Calculated results with some random noise added

HfZrO4 (space group Pc, no. 7), carbon–aluminum defect pair (C_O–Al_Zr), ordered alloy
functional: approximate HSE06
remark: the host may rearrange around Al_Zr–C_O(+5); Al_Zr–C_O(+5) may not be converged
(5+/3+) thermodynamic transition level above the valence band edge: 1.86 eV

4H-SiC (space group P63mc), C on Si's site next to interstitial H
functional: approximate HSE06
(0/-) thermodynamic transition level above the valence band edge: 2.25 eV

baddeleyite-type HfO2, titanium–indium defect pair (Ti_Hf–In_Hf)
functional: approximate HSE06
remark: the host may rearrange around In_Hf–Ti_Hf(+1)
(+/0) thermodynamic transition level above the valence band edge: 0.78 eV

θ-Al2O3 (space group C2/m), N on O's site next to Si on Al's site
functional: approximate HSE06
(2+/+) thermodynamic transition level above the valence band edge: 0.37 eV